Output of a DFT surrogate for possibly hypothetical materials.

- Ga₇ScP₈Se₇SO₂₄ (space group P1̄, triclinic): ML-HSE06 predicted band gap 3.29 eV